- TiCoGe in Pnma: ML-DFT-r2SCAN (remark: without LO-TO splitting) top optical phonon 320 cm-1